In place of calculations or measurements, all entries below give a machine-learned model's estimate of what the named method would yield. Some random noise has been added.

Applied to a defect pair of Sb replacing P and Sb replacing P in ZB indium phosphide, ML-estimated HSE06 gives the association energy (neutral pair from neutral constituents, positive if bound) as 0.1 eV.
Entry for Ca on Al's site next to Sb on O's site in theta-Al2O3 (C2/m): ML-estimated HSE06 binding energy (positive if they attract) (between neutral defects) = 1.42 eV.
According to ML-estimated HSE06, the binding energy (neutral pair from neutral constituents, positive means attraction) for the (Nb_Al–C_Al) defect complex in rhombohedral lanthanum aluminate equals 0.2 eV.
Q: What is the ML-estimated HSE06 defect-pair binding energy (all species neutral, positive for attraction) for an adsorbed H atom adjacent to Sb occupying one Mo site in MoTe₂ monolayer? A: 1.36 eV.
Going by ML-estimated HSE06, the association energy for neutral defects (energy released on pairing) for a vacancy of Si next to Ag on Hf's site in HfSiO4 (I41/amd) should be 0.3 eV.
For reference, the ML-estimated HSE06 E<sub>b</sub> (positive = bound) for neutral defects for a silver interstitial paired with a manganese-for-zinc substitution (Ag<sub>i</sub>–Mn<sub>Zn</sub>) in zinc-blende ZnSe is 0.80 eV.
For a system consisting of Mo incorporated on the Si sublattice paired with an interstitial Ag atom in 4H-SiC (P63mc), the ML-estimated HSE06 binding energy (positive if they attract) (between neutral defects) is 2.8 eV.
Based on ML-estimated HSE06, the binding energy (positive if they attract) (between neutral defects) for the (Ta_i + W_i) complex in zircon-type ZrSiO4 is estimated at about 1.27 eV.
For a system consisting of an adsorbed Li atom in the first coordination shell of an extra Cr atom on the monolayer in MoS₂ monolayer, the ML-estimated HSE06 neutral-pair binding energy is about 1.5 eV.
